K7BaNaSr7P8 (P2_1/c, monoclinic) | ML-r2SCAN | modulus of elasticity in tension: 39.3 GPa
CaGa2FeSb2As4 (P-1, triclinic) | ML-r²SCAN+rVV10 | modulus of elasticity in tension: 81 GPa
Sn4Cd3 (I4/mmm) | ML-PBEsol | modulus of elasticity in tension: 29.6 GPa
Cu2SnTe3 (Pnma, orthorhombic) | ML-r2SCAN | modulus of elasticity in tension: 46.9 GPa
Mg5ScGa12Sn5Ir (Immm, orthorhombic) | ML-r2SCAN | modulus of elasticity in tension: 62 GPa
CsTi3N4 (R-3m, rhombohedral) | ML-r2SCAN | modulus of elasticity in tension: 243 GPa
Y5NiAu4 (F-43m, cubic) | ML-r2SCAN | modulus of elasticity in tension: 82 GPa
Er2Co2Sn (Cmmm, orthorhombic) | ML-r2SCAN | modulus of elasticity in tension: 116 GPa
La5PtAu4 (P4/mmm, tetragonal) | ML-r2SCAN | modulus of elasticity in tension: 52 GPa
LaCN2 (R-3c, rhombohedral) | ML-r2SCAN | modulus of elasticity in tension: 58 GPa
Zr3TlB4Bi (P3m1, trigonal) | ML-r2SCAN | modulus of elasticity in tension: 136 GPa
V5O4(GaO3)2 (P2_12_12, orthorhombic) | ML-r²SCAN+U | modulus of elasticity in tension: 212 GPa